In place of calculations or measurements, all entries below give a machine-learned model's estimate of what the named method would yield. Some random noise has been added.

Property: binding energy of the complex for neutral defects (positive = bound); system: a N atom occupying an O lattice site paired with a Zn atom occupying an In lattice site in bixbyite In2O3 (Ia-3, cubic); ML-HSE06 value: about 0.8 eV.
The ML-HSE06 result for the binding energy (neutral defects, energy cost of separating the pair) of a vacancy–Cu defect pair (v_O–Cu_La) in hexagonal lanthanum oxide (P-3m1, trigonal) is 5.0 eV.
As for an added F atom on top of the layer paired with La occupying one Te site at nearest-neighbour distance in MoTe2 monolayer, the defect-pair binding energy (all species neutral, positive for attraction) with ML-HSE06 comes out at 3.27 eV.
ML-HSE06 predicts the binding energy (positive if they attract) (between neutral defects) for a defect pair of a Hf dopant on a Si site and a Zn dopant on a Si site in zircon (O4SiZr) to be 0.59 eV.
With exchange and correlation described by ML-HSE06, the binding energy (positive if they attract) (between neutral defects) for a complex of substitutional Bi on the O site and substitutional vanadium on the Zn site in wurtzite zinc monoxide (P63mc) is about 1.83 eV.
The ML-HSE06 number for the E_bind (neutral defects, positive means attraction) of the Pt_{i}–Ni_{In} pair in CuAu-type In0.5Ga0.5As (atomically ordered alloy) is 1.2 eV.
The neutral complex binding energy obtained with ML-HSE06 for a complex of As occupying one W site and the S monovacancy at nearest-neighbour separation in WS2 monolayer is about 1.7 eV.
For a B–Zr defect pair (B(i)–Zr(i)) in gallium antimonide-I, the ML-HSE06 association energy (positive if bound) for neutral defects is 1.39 eV.
Modelling WS2 monolayer with one Y atom in place of a host W atom sitting right next to the Si-on-S substitution with ML-HSE06, one finds that the neutral-state binding energy is 0.4 eV.
Density functional theory with ML-HSE06 puts the binding energy (positive if they attract) (between neutral defects) for a tantalum–molybdenum defect pair (Ta_{i}–Mo_{i}) in 4H-silicon carbide (P63mc) at 2.7 eV.
We consider the complex formed by an O substitutional on S and a Fe interstitial defect (O_S–Fe_i) in 2H-MoS2, for which the ML-HSE06 binding energy (positive if they attract) (between neutral defects) is 0.9 eV.
Within the ML-HSE06 approximation, the binding energy (positive if they attract) (between neutral defects) for Be_Mo-Te_S in molybdenite (MoS2) (P6_3/mmc, #194) takes the value 0.42 eV.
When the S–Ga complex (S_{O}–Ga_{Si}) in alpha-quartz SiO2 is treated with ML-HSE06, the binding energy for neutral defects (isolated defects minus complex) is 1.7 eV.
Applied to the Cl–C complex (Cl_O–C_La) in hexagonal La₂O₃, ML-HSE06 gives the binding energy (positive if they attract) (between neutral defects) as 0.36 eV.
This section concerns a chlorine–manganese defect pair (Cl_{O}–Mn_{Mg}) in magnesium oxide (MgO), whose E_bind for neutral defects (positive if bound) in ML-HSE06 is 2.4 eV.
For reference, the ML-HSE06 Eb for neutral pair from neutral constituents (positive if bound) for Na on Ge's site next to interstitial vanadium in rutile GeO2 (P42/mnm) is about 7.4 eV.
[ML-HSE06] The complex binding energy (> 0 is attractive) for neutral defects for the hydrogen-silver pair (H_{S}–Ag_{i}) in tungstenite (tungsten disulfide) (#194) is 1.8 eV.
Evaluating the binding energy for neutral pair from neutral constituents (positive if bound) for Fe substituting for Ti next to a Mn interstitial (Fe_Ti–Mn_i) in anatase titanium dioxide (I41/amd) with ML-HSE06 gives 4.0 eV.
